Task: estimate the ML-r2SCAN result for PtGe₂/In₂AsP (110).
Answer: interfacial energy γ 0.62 J m-2

Q: What does ML-r2SCAN give for VNi₂/GaAs (001)?
A: The interfacial energy γ is 1.00 J m-2.